Values estimated by a neural network.

TiC(100)–MoSi₂N₄ monolayer interface / ML-r2SCAN+rVV10 with HSE06 band edges (remark: this method failed a lab check) / n-type Schottky barrier height: 0.77 eV
a-Si–La–Ta–O–N (25.6 at.% Si, 9.8 at.% La, 2.3 at.% Ta, 43.6 at.% O and 18.7 at.% N) / an ML model of a learned potential / ρ_mass: 4.14 g/cm^3